GaAs1−xSbx (x = 0.0625)/Zn0.75Mg0.25S0.75Te0.25 on a (001) GaAs substrate; ML-HSE06+SOC (remark: this method failed a lab check); hole barrier from the first layer into the second: 1.0 eV
SrSnxTi1−xO3 (x = 0.25)/BaxCa1−xSnO3 (x = 0.5) on a (001) Na0.5Ag0.5SbO3 substrate; an ML model of a dielectric-dependent hybrid+SOC (remark: this method failed a lab check); hole barrier from the first layer into the second: 0.7 eV